# Machine-learning estimates for known or invented materials

1. BaW2O6(SeO3) (No. 4), (10-1)-oriented surface, from the bulk band edges: ML-r2SCAN ionization potential 7.6 eV
2. AgMg2InS4 (No. 31), (001)-oriented surface, from the bulk band edges: ML-r2SCAN ionization potential 6.6 eV
3. MgMoO4 (Cmcm), (011) surface, from the bulk band edges: ML-HSE06 ionization potential 9.4 eV
4. titanium(IV) fluoride (No. 176), (11-22)-oriented surface, from the bulk band edges: ML-r2SCAN ionization potential 11.1 eV
5. Ca2ZnTiO5 (Pnma), (001) surface, from the bulk band edges: ML-r2SCAN+rVV10 ionization potential 5.6 eV
6. FeInF6 (No. 148), (11-20)-oriented surface, from the bulk band edges: ML-HSE06 ionization potential 12.0 eV
7. Bi2Mg6O9 (No. 147), (11-20)-oriented surface, from the bulk band edges: ML-HSE06 ionization potential 5.8 eV
8. C2H4NaO5P (No. 14), (001)-oriented surface, from the bulk band edges: ML-r2SCAN+rVV10 ionization potential 7.1 eV